Estimates for ideal, clean interfaces

hexagonal Cd(0001)/orthorhombic CaH₂(001); surrogate r2SCAN+rVV10 (remark: this method failed a lab check: work of separation); interfacial work of separation: 0.62 J/m2
orthorhombic PtO₂(010)/rhombohedral GaBO₃(101̄1); surrogate r2SCAN+rVV10; interfacial work of separation: 1.08 J/m2
tetragonal BaWO₄(001)/zinc-blende BeTe(100); surrogate r2SCAN+rVV10; interfacial work of separation: 1.21 J/m2
Fm-3m Ac(111) on P4/mbm Ta3B2(111); surrogate r2SCAN+rVV10; interfacial work of separation: 3 J/m2
tetragonal Mo₅Si₃(100)/orthorhombic CaH₂(100); surrogate r2SCAN+rVV10 (remark: this method failed a lab check: work of separation); interfacial work of separation: 2.09 J/m2
α-Ti₂Se(100)/tetragonal InBi(001); surrogate r2SCAN+rVV10; interfacial work of separation: 1.82 J/m2
B2 TiRe(111)/bcc Na(111); surrogate r2SCAN+rVV10; interfacial work of separation: 1.61 J/m2
Fm-3m K2S(111) on F-43m ZnTe(111)B; surrogate r2SCAN+rVV10; interfacial work of separation: 0.58 J/m2
hexagonal LaCu₂(0001)/hcp Lu(0001); surrogate r2SCAN+rVV10; interfacial work of separation: 3.2 J/m2
bcc W(100)/α-MoB(001); surrogate r2SCAN+rVV10; interfacial work of separation: 6.31 J/m2
Fm-3m TbAs(100) on R-3m Bi(01-12); surrogate r2SCAN+rVV10; interfacial work of separation: 0.66 J/m2
interface between Ga(010) and Si-terminated FeSi-structured CoSi(111); surrogate r2SCAN+rVV10 (remark: this method has passed no lab check, and failed one on pairs that react); interfacial work of separation: 2.93 J/m2